{"formula": "Al3O3N", "sg": "Pnma", "xc": "ML-r2SCAN", "total (electronic + ionic) dielectric constant": 9.7}
{"formula": "barium niobium fluoride (BaNbF7)", "sg": "P2_1/m", "xc": "ML-r2SCAN", "total (electronic + ionic) dielectric constant": 10.2}
{"formula": "Tl2V3O8", "sg": "P4bm", "xc": "ML-r²SCAN+U and HSE06", "total (electronic + ionic) dielectric constant": 14.0}
{"formula": "CaAlO(PO4)", "sg": "P-1", "xc": "ML-r2SCAN", "total (electronic + ionic) dielectric constant": 9.1}
{"formula": "CrSnGeO6", "sg": "P4_2nm", "xc": "ML-r²SCAN+U and HSE06", "total (electronic + ionic) dielectric constant": 21.0}
{"formula": "vanadium oxide (V2O5)", "sg": "P4/n", "xc": "ML-HSEsol", "total (electronic + ionic) dielectric constant": 28.5}
{"formula": "YLuIn2Fe2O8", "sg": "P-3", "xc": "ML-r²SCAN+U and HSE06", "total (electronic + ionic) dielectric constant": 13.1}
{"formula": "BaCo(CO3)F2", "sg": "P63", "xc": "ML-r²SCAN+U, with HSE06's ε∞", "total (electronic + ionic) dielectric constant": 9.4}
{"formula": "C4H12N2O9SU", "sg": "C2/m", "xc": "ML-r²SCAN and r²SCAN+rVV10", "total (electronic + ionic) dielectric constant": 5.61}
{"formula": "Ba2GeSe4", "sg": "P2_1/m", "xc": "ML-r²SCAN and r²SCAN+rVV10", "total (electronic + ionic) dielectric constant": 13.0}
{"formula": "Zn2NiAsO6", "sg": "C2/c", "xc": "ML-r²SCAN+U and HSE06", "total (electronic + ionic) dielectric constant": 11.1}
{"formula": "DyBi2O4Cl", "sg": "P4/mmm", "xc": "ML-r2SCAN", "total (electronic + ionic) dielectric constant": 24.1}
{"formula": "KCaCl3", "sg": "Cmcm", "xc": "ML-r²SCAN and r²SCAN+rVV10", "total (electronic + ionic) dielectric constant": 6.6}
{"formula": "Al2SbP", "sg": "P-4m2", "xc": "ML-r²SCAN and r²SCAN+rVV10", "total (electronic + ionic) dielectric constant": 10.8}
{"formula": "VO(AsO4)", "sg": "P4/nbm", "xc": "ML-r²SCAN+U and HSE06", "total (electronic + ionic) dielectric constant": 10.6}
{"formula": "silver zinc gallium sulfide (AgZnGaS3)", "sg": "C222", "xc": "ML-r2SCAN", "total (electronic + ionic) dielectric constant": 8.9}
{"formula": "cesium zirconium fluoride (Cs2ZrF4)", "sg": "Cmce", "xc": "ML-r²SCAN and HSE06", "total (electronic + ionic) dielectric constant": 8.6}
{"formula": "Ba3Eu2Ti2V6O26", "sg": "P2_1", "xc": "ML-r2SCAN", "total (electronic + ionic) dielectric constant": 16.1}
{"formula": "Al10Cu2Sb2Te2O19", "sg": "P321", "xc": "ML-r²SCAN and r²SCAN+rVV10", "total (electronic + ionic) dielectric constant": 9.6}
{"formula": "C16H11NO", "sg": "P-1", "xc": "ML-r2SCAN", "total (electronic + ionic) dielectric constant": 4.09}
{"formula": "calcium mercury oxide (Ca5HgO6)", "sg": "C2/m", "xc": "ML-r²SCAN and HSE06", "total (electronic + ionic) dielectric constant": 18.3}
{"formula": "ScAgP2CO9", "sg": "C2/m", "xc": "ML-r²SCAN+U, with HSE06's ε∞", "total (electronic + ionic) dielectric constant": 7.5}
{"formula": "MgSc2F8", "sg": "I422", "xc": "ML-r2SCAN", "total (electronic + ionic) dielectric constant": 8.3}
{"formula": "yttrium tungsten molybdenum oxide (Y36WMo5O72)", "sg": "P-1", "xc": "ML-r2SCAN", "total (electronic + ionic) dielectric constant": 23.1}
{"formula": "TmZn4CuAs2P2", "sg": "P1", "xc": "ML-r2SCAN", "total (electronic + ionic) dielectric constant": 24.9}
{"formula": "barium magnesium silver chloride (Ba3Mg6AgCl19)", "sg": "C2/m", "xc": "ML-r²SCAN and r²SCAN+rVV10", "total (electronic + ionic) dielectric constant": 8.4}
{"formula": "zirconium niobium oxide (Zr15NbO32)", "sg": "I222", "xc": "ML-r2SCAN", "total (electronic + ionic) dielectric constant": 30.4}
{"formula": "zinc tin oxide (Zn2SnO4)", "sg": "Cmmm", "xc": "ML-r2SCAN", "total (electronic + ionic) dielectric constant": 13.7}
{"formula": "La8Si5Ge5Pt2O36", "sg": "R3m", "xc": "ML-r²SCAN+U and HSE06", "total (electronic + ionic) dielectric constant": 14.5}
{"formula": "sodium platinum sulfide (Na8PtS6)", "sg": "R-3", "xc": "ML-r2SCAN", "total (electronic + ionic) dielectric constant": 8.4}
{"formula": "radium yttrium oxide (RaY2O4)", "sg": "Fd-3m", "xc": "ML-r2SCAN", "total (electronic + ionic) dielectric constant": 15.2}
{"formula": "SeS", "sg": "C2", "xc": "ML-r²SCAN and r²SCAN+rVV10", "total (electronic + ionic) dielectric constant": 7.3}